According to ML-r2SCAN with HSE06 band edges, the interface between pentaniobium trisilicide and germanium(110) (remark: this method failed a lab check) has an electron barrier of 0.51 eV.